Estimates from a network trained on simulations for known or invented materials.

Calculations on Sr12Mn6Ga [Im-3] with ML-r²SCAN yield a Poisson ratio of 0.25.